Estimated by a model fitted to DFT

According to ML-HSE06, Ti substituting for In paired with an interstitial vanadium atom in indium gallium zinc oxide (space group P2/m, No. 10) (alloy in an ordered configuration) has a binding energy Eb (> 0 is attractive) for (Ti_In-vanadiumᵢ)⁺² formed from Ti_In⁺¹ + vanadiumᵢ⁺¹ of -0.11 eV.
According to estimated HSE06, Ag substituting for Si paired with F substituting for O in alpha-quartz silicon(IV) oxide (space group P3₂21, No. 154) has a binding energy Eb (> 0 is attractive) for p-type limit, EF = Ev of 1.33 eV.
According to surrogate HSE06, Sb on In's site next to Sn on In's site in CuAu-I ordered InGaAs2 (space group P-4m2) (an ordered alloy) has a binding energy Eb (> 0 is attractive) for EF = Ev + Eg/2 of -0.56 eV.
According to estimated HSE06, Pt on a lattice site paired with an interstitial vanadium atom in diamond cubic elemental silicon (space group Fd3̄m, No. 227) has a binding energy Eb (> 0 is attractive) for (Pt_Si-vanadiumᵢ)⁻¹ formed from Pt_Si⁻¹ + vanadiumᵢ⁰ of 1.54 eV.